# Estimates from a network trained on simulations for real and hypothetical materials

Dy2Hf2O7 (Fd-3m), (110) surface, from the bulk band edges by ML-hybrid DFT (HSE06) (remark: 4f levels left out) -> valence band maximum below the vacuum level 6.26 eV
triclinic Li5Mn2BiSe3O15 (P-1), (010) surface, from the bulk band edges by ML-r²SCAN+U -> valence band maximum below the vacuum level 5.79 eV
YScS3 (Pnma), (001) surface, from the bulk band edges by ML-DFT (r2SCAN) -> valence band maximum below the vacuum level 6.10 eV
monoclinic Sr4Y(CN2)N3 (P2_1/c), (100) surface, from the bulk band edges by ML-DFT (r2SCAN) -> valence band maximum below the vacuum level 2.86 eV
tetragonal GdBi2S4I (P4/mmm), (001) surface, from the bulk band edges by ML-DFT (r2SCAN) -> valence band maximum below the vacuum level 6.52 eV
tetragonal Ag2CdSiS4 (I-42m), (110) surface, from the bulk band edges by ML-DFT (r2SCAN) -> valence band maximum below the vacuum level 5.99 eV
monoclinic NaAlCr2O8 (C2/m), (20-1) surface, from the bulk band edges by ML-hybrid DFT (HSE06) -> valence band maximum below the vacuum level 9.19 eV
Mg2SrMoO6 (C2/m), (31-1) surface, from the bulk band edges by ML-hybrid DFT (HSE06) -> valence band maximum below the vacuum level 7.58 eV
monoclinic Ba2P7H (P2_1/m), (100) surface, from the bulk band edges by ML-hybrid DFT (HSE06) -> valence band maximum below the vacuum level 4.77 eV
orthorhombic RbMgAlS3 (Cmcm), (131) surface, from the bulk band edges by ML-r²SCAN+rVV10 -> valence band maximum below the vacuum level 5.75 eV
orthorhombic AcGaOSe2 (Pca2_1), (010) surface, from the bulk band edges by ML-hybrid DFT (HSE06) -> valence band maximum below the vacuum level 7.13 eV
monoclinic AgPtBr5 (C2/c), (100) surface, from the bulk band edges by ML-hybrid DFT (HSE06) -> valence band maximum below the vacuum level 6.73 eV